Rough figures, taken from calculations and perturbed at random

At the approximate HSE06 level, a N interstitial beside a Ge atom occupying an Al site in wurtzite AlN shows a E(+2/+1) − E_VBM of 1.48 eV.
According to approximate HSE06, the Ge_Zr-Sc_Zr complex in monoclinic ZrO2 has a fixed-charge binding energy (q = 0) of 0.07 eV.
According to approximate HSE06, Hf substituting for Al next to a Zr atom occupying an Al site in α-Al2O3 (remark: some electrons of Hf_Al–Zr_Al(-3) may be the host's own; some electrons of Hf_Al(-2) may be the host's own) has a binding energy (positive if they attract) (Hf_Al(-2) + Zr_Al(-1) → Hf_Al–Zr_Al(-3)) of 2.11 eV.
According to approximate HSE06, carbon migration by the vacancy mechanism in Y2O3 [Ia-3] (bixbyite, on O's site, paired with a vacancy of O, charge 0) has a diffusion barrier (in all three dimensions) of 2.57 eV.
According to approximate HSE06, O at a site normally held by Se paired with a single H interstitial at nearest-neighbour distance in 2H-WSe2 has a binding energy (positive if they attract) (O_Se(0) + H_i(+1) → O_Se–H_i(+1)) of 0.13 eV.
At the approximate r2SCAN level, In-site Sn with an adjacent In vacancy, q = -2 in bixbyite In2O3 shows an activation energy for migration (in all three dimensions) of 3.23 eV.
According to approximate HSE06, the As-on-Ga substitution adjacent to Si on the Ga sublattice in zinc-blende GaAs [F-43m] has a complex binding energy for total charge +2 of -0.68 eV.
According to approximate HSE06, the Lu_Hf-Zr_Hf pair in m-HfO2 has a binding energy evaluated at the host's own trapped hole's level of 0.03 eV.
According to approximate HSE06, the Mg_Zn substitutional defect adjacent to a vacant Zn site in InGaZnO4 [P2/m] (an ordered alloy) has a binding energy (attraction positive) for Mg_Zn(0) + v_Zn(-2) → Mg_Zn–v_Zn(-2) of -0.34 eV.
At the approximate HSE06 level, the Be_Si substitutional defect with O occupying one C site as its nearest neighbour in 4H-SiC [P63mc] shows a complex binding energy, Be_Si(-2) + O_C(+2) → Be_Si–O_C(0) of 3.74 eV.
At the approximate HSE06 level, the 1NN complex of an interstitial Fe atom with Ga substituting for Si in diamond cubic Si [Fd-3m] shows a binding energy (positive if they attract) (between neutral defects) of 1.51 eV.
According to approximate r2SCAN, Pt_int in charge state 0 in GeO2 [P3121] (α-quartz) has an energy barrier for diffusion (excluding formation) (along [0 0 1]) of 0.51 eV.
According to approximate HSE06, a vacant N site and one H atom in an interstitial position on neighbouring sites in wurtzite GaN (remark: the atom fills the vacancy) has a binding energy (Fermi level at the valence band's top) of -0.2 eV.
According to approximate HSE06, a Be atom occupying an In site next to Si on the In site in zinc-blende InP has a complex binding energy, Be_In(-1) + Si_In(+1) → Be_In–Si_In(0) of 0.2 eV.
At the approximate HSE06 level, a H interstitial beside substitutional Mg on the Hf sublattice in HfZrO4 [Pc] (an ordered alloy) (remark: the host may rearrange around Mg_Hf–H_i(+2); a lower state of Mg_Hf–H_i(+2) may be missing; the host may rearrange around Mg_Hf(+1); a lower state of Mg_Hf(+1) may be missing) shows a binding energy of the +2 complex of 0.68 eV.
At the approximate HSE06 level, interstitial N atoms [+3] in Y3Al5O12 (garnet) shows a diffusion barrier (in all three dimensions) of 0.98 eV.
According to approximate HSE06, Ti on Hf's site in HfSiO4 [I41/amd] has a thermodynamic 0/-1 level above the valence band of 3.46 eV.
According to approximate HSE06, the first-neighbour pair formed by the O-on-N substitution and Si at a site normally held by B in cubic BN has a (+2/0) level measured from the valence band maximum of 3.58 eV.
According to approximate HSE06, the Ge_Si-O_i pair in alpha-quartz SiO2 has a binding energy of the pair in charge state 0 of -0.07 eV.
At the approximate HSE06 level, a complex of Si at a site normally held by La and the Ge-on-La substitution at nearest-neighbour separation in A-La2O3 shows a transition level below conduction band (0/-2) of 0.58 eV.
At the approximate r2SCAN level, bismuth hopping via vacancies in Ge [Fd-3m] (diamond-cubic, on Ge's site, paired with a vacancy of Ge, charge -2, unpaired electrons: 1) (remark: At the lowest form or the saddle a carrier is only weakly bound, and spreads over much of the supercell; The program warned of excitonic_instability at the lowest form or on the highest hop, so an electronic state may not be the lowest) shows a rate-limiting migration barrier (in all three dimensions) of 1.32 eV.
According to approximate HSE06, the C_N substitutional defect and a vacant N site side by side in orthorhombic Si2N2O (remark: C_N–v_N can rearrange into a lower defect; v_N can rearrange into a lower defect) has an association energy for C_N(+1) + v_N(+1) → C_N–v_N(+2) of 0.63 eV.
At the approximate HSE06 level, cadmium in place of one gallium atom next to oxygen substituting for phosphorus in zinc-blende GaP [F-43m] shows a binding energy (Fermi level at mid-gap) of 1.14 eV.